## Nd3DyPo4Br4 (space group I4/m)
ML-HSE06 hybrid DFT results
remark: 4f levels left out
estimated band gap: 1.50 eV

## orthorhombic Ca₂Al₂O₅ (space group No. 46), point defect Li_Ca
ML-r2SCAN with HSE06 band edges results
remark: further charges may be stable
(0/-) defect level above the top of the valence band: 0.98 eV

## monoclinic RuAsSe (space group No. 7), point defect Ge_As, under the most favorable growth conditions for the defect
ML-r2SCAN+rVV10 with HSE06 band edges results
remark: further charges may be stable
defect formation enthalpy with the Fermi energy at midgap: 0.44 eV

## ML MoS₂ supported on TiSe₂
ML-r2SCAN+rVV10 results
work of separation without relaxation: 0.28 J m⁻²

## monoclinic BeCa₅O₆ (space group No. 12), point defect N_O
ML-r2SCAN with HSE06 band edges results
remark: further charges may be stable
(0/-) defect level above the top of the valence band: 2.49 eV

## monolayer MoSSe (S side down) on NbS2
ML-r2SCAN+rVV10 results
work of separation without relaxation: 0.34 J m⁻²

## Be6Al2CdHgS10 (space group Cm), temperature: 300
ML-r2SCAN meta-GGA results
isotropic average of the lattice thermal conductivity tensor at room temperature without isotopic disorder (phonon Boltzmann equation, r2SCAN meta-GGA): 7.2 W/m·K

## tetragonal SrWO₄ (space group No. 88), (112) surface, from the bulk band edges
ML-HSE06 hybrid DFT results
ionisation energy: 8.48 eV

## tapiolite FeTa₂O₆, (100) surface, from the bulk band edges
ML-HSE06 hybrid DFT results
ionisation energy: 7.15 eV

## Mg5VO6 (space group P4/mmm), (101) surface, from the bulk band edges
ML-r2SCAN meta-GGA results
ionisation energy: 2.47 eV

## triclinic Lu₃₂O₄₇ (space group No. 1)
ML-r2SCAN meta-GGA results
incompressibility: 158 GPa

## tetragonal La₅Si₃F (space group No. 140), (102) surface
ML-r2SCAN meta-GGA results
vacuum work function: 2.67 eV

## amorphous Ta₅₉Sr₂₁Fe₂₀ alloy (at.%)
ML-r2SCAN meta-GGA results
remark: a learned potential made the glass
ρ: 10.26 g cm⁻³

## tetragonal SrSnAs₂ (space group No. 140)
ML-r2SCAN+rVV10 results
αV/3 at room temperature: 16.3 ppm/K

## tetragonal CrNi₄Zn₃ (space group No. 123)
ML-r2SCAN meta-GGA results
incompressibility: 167 GPa

## cubic Ca₄Ta₆O₁₉ (space group No. 197), point defect W_Ta
ML-r2SCAN with HSE06 band edges results
remark: further charges may be stable
(+/0) defect level above the top of the valence band: 3.48 eV

## monoclinic Ge₉H₁₅GdO₁₂ (space group No. 9)
ML-r2SCAN+rVV10 results
effective mass (holes): 7.3 m₀

## cubic MgO(100)/rhombohedral KNdTe₂(101̄4) heterointerface, coincidence cell 2
ML-r2SCAN+rVV10 with HSE06 band edges results
remark: 4f levels left out
VBO (film − the substrate): -2.33 eV

## rhombohedral RbYSe₂ (space group No. 166), point defect Zn_Y
ML-HSE06 hybrid DFT results
remark: further charges may be stable
(0/-) defect level above the top of the valence band: 0.55 eV

## triclinic Fe₂Co₂In (space group No. 2), (110) surface
ML-r2SCAN meta-GGA results
surface formation energy: 1.66 J m⁻²

## monoclinic PrCuS₂(001)/orthorhombic SrCaSi(100) heterointerface
ML-r2SCAN+rVV10 with HSE06 band edges results
remark: 4f levels left out
VBO (film − the substrate): -1.26 eV

## tetragonal Sr₃SnSe₄ (space group No. 123), point defect N_Se
ML-r2SCAN+rVV10 with HSE06 band edges results
remark: further charges may be stable
(0/-) defect level above the top of the valence band: 0.00 eV

## LaGe/β-Ga₂O₃(001) Schottky contact
ML-r2SCAN meta-GGA results
energy per unit interface area: -3.02 J m⁻²

## K(110)/CuAlO₂(011̄2)
ML-r2SCAN+rVV10 with HSE06 band edges results
Schottky barrier to the conduction band: 0.62 eV